Estimated by a model fitted to DFT

NbAs(001) (I4$_1$md)/Au(110) (Fm$\bar{3}$m) interface by ML-estimated r²SCAN+rVV10 -> interface separation energy 3.4 J/m2